Estimates for ideal, clean interfaces

formula	theory	remark	ideal work of separation [J m-2]
cubic Laves phase HfMo₂(100)/cubic YSe(100) junction	ML-r2SCAN+rVV10	-	2.07
cubic LuRh₂(100)/tetragonal TiAl₃(001) junction	ML-r2SCAN+rVV10	-	4.56
R-3c NaNO3(0001) on Fm-3m Rb2Se(111)	ML-r2SCAN+rVV10	-	0.25
hexagonal Sc₅Si₃(0001)/bcc Li(111) junction	ML-r2SCAN+rVV10	-	1.84
cubic YZn(110)/orthorhombic Ta₃N₅(110) junction	ML-r2SCAN+rVV10	this method failed a lab check: work of separation	2.09
P63/mmc NbSe2(0001) on Pnma Fe3C(110)	ML-r2SCAN+rVV10	-	1.47
orthorhombic Bi₂O₂S(021)/rhombohedral Ba₂PCl(0001) junction	ML-r2SCAN+rVV10	-	0.33
Ag(001)/Mo-terminated A15-type Mo₃Si(110)	ML-r2SCAN+rVV10	this method has passed no lab check, and failed one on pairs that react	2.63